amorphous 53.3WO3·21.2In2O3·25.5MgO by ML-r2SCAN+rVV10 (remark: a learned potential made the glass) => material density 6.2 g/cm³
bilayer of MgB2Se6 by ML-r2SCAN+rVV10 (remark: this method failed a lab check) => energy per unit area required to separate the layers 0.26 J/m^2
interface of β-Ga2O3 with β-AlGaO3, strained to β-Al1.25In0.25Ga0.5O3 (−201) by an ML model of a dielectric-dependent hybrid with spin–orbit coupling (remark: this method failed a lab check) => ΔE_c (β-AlGaO3 relative to β-Ga2O3) 0.9 eV
SrMgRhSn2(100) in P4/nmm, no. 129 by ML-DFT-r2SCAN => surface energy per unit area 0.9 J/m^2
Pd4CuSb in Cmmm by ML-DFT-r2SCAN => modulus of rigidity 37 GPa
schafarzikite-type NiSb2O4(110) by ML-r2SCAN+rVV10 => surface energy per unit area 0.5 J/m^2
ordered SrIn0.8Al0.2 in P4/mmm, no. 123 by ML-r2SCAN, quasi-harmonic to first order => average linear CTE at 300 K (r2SCAN) 20 ppm/K
Ba2Mg3F10 in C2/m, Ni on Mg's site, in the growth that favours it most by ML-r2SCAN with HSE06 band edges (remark: further charges may be stable) => defect formation enthalpy with the Fermi energy at midgap -0.1 eV
Y6MgZn2 in Immm, no. 71 by ML-r2SCAN, quasi-harmonic to first order => average linear CTE at 300 K (r2SCAN) 12 ppm/K
GaRhCl4F2 in Immm, no. 71 by ML-r2SCAN+rVV10 => modulus of rigidity 19 GPa
interface of In0.8125Ga0.1875As with In0.75Al0.25As, strained to InP (001) by ML-HSE06 with spin–orbit coupling (remark: this method failed a lab check) => ΔE_v (In0.8125Ga0.1875As relative to In0.75Al0.25As) 0.1 eV
WFe2Rh(101) in I4/mmm, no. 139 by ML-DFT-r2SCAN => surface energy per unit area 2.7 J/m^2